# Neural-network predictions for possibly hypothetical materials (not simulated directly)

crystal & space group & system & method & result \\
\hline
Pu3U3Sn5Te16 & Immm & - & ML-r2SCAN+rVV10 & maximum plasma energy ħω_p 1.3 eV \\
CaZr(SbO4)2 & I-4m2 & - & ML-r2SCAN & highest electromechanical coupling constant K² (thickness mode) 0.2 % \\
C9H19InN2 & Pmmn & - & ML-r2SCAN+rVV10 & atomization energy per atom 4.2 eV atom⁻¹ \\
K4FeTe3 & P-3m1 & at 300 K & ML-r2SCAN & ρc_v 1.0 MJ/(m³ K) \\